Values estimated by a neural network for possibly hypothetical materials (not calculations):

## orthorhombic Cs₂CaTiO₄ in Pca2₁, (110) face
ML-DFT-r2SCAN results
surface energy: 0.46 J/m²